# Predictions of a model fitted to DFT

## In2GaBiO6 (space group R3), at 300 K
ML-r2SCAN meta-GGA results
κ_lat without phonon-isotope scattering: 4.0 W/(m K)

## Sr2Dy2CuAuO8 (space group P21), at 300 K
ML-r2SCAN meta-GGA results
κ_lat without phonon-isotope scattering: 3.3 W/(m K)

## BiVTi2Mg3O10 (space group P1), at 300 K
ML-r2SCAN meta-GGA results
κ_lat without phonon-isotope scattering: 4.2 W/(m K)

## LiSrAgGeS4 (space group P-1)
ML-r2SCAN meta-GGA results
Tr(κ_L)/3 of the isotopically pure material at 300 K (BTE, r2SCAN functional): 0.85 W/(m K)

## Ga3Zn4Be7Li3S17 (space group I-42m)
ML-r2SCAN meta-GGA results
Tr(κ_L)/3 of the isotopically pure material at 300 K (BTE, r2SCAN functional): 15.1 W/(m K)

## ZnPt2SiS4 (space group Pmn21), at 300 K
ML-r2SCAN meta-GGA results
κ_lat without phonon-isotope scattering: 6.1 W/(m K)

## GaKCs2F6 (space group Cm), at 300 K
ML-r²SCAN+rVV10 results
κ_lat without phonon-isotope scattering: 0.86 W/(m K)

## ordered In0.5Al0.5PO4 (space group C2/m)
ML-r2SCAN meta-GGA results
Tr(κ_L)/3 of the isotopically pure material at 300 K (BTE, r2SCAN functional): 9.3 W/(m K)

## Al3CuS5 (space group P1), at 300 K
ML-r2SCAN meta-GGA results
κ_lat without phonon-isotope scattering: 7.0 W/(m K)

## Bi2S2Se (space group R-3m), at 300 K
ML-r²SCAN+rVV10 results
κ_lat without phonon-isotope scattering: 2.57 W/(m K)

## FrRb2TaTe4 (space group I-42m)
ML-r²SCAN+rVV10 results
Tr(κ_L)/3 of the isotopically pure material at 300 K (BTE, r2SCAN functional): 0.287 W/(m K)

## ordered Mg0.4Hg0.6Se0.2S0.8 (space group I-4m2)
ML-r²SCAN+rVV10 results
Tr(κ_L)/3 of the isotopically pure material at 300 K (BTE, r2SCAN functional): 0.80 W/(m K)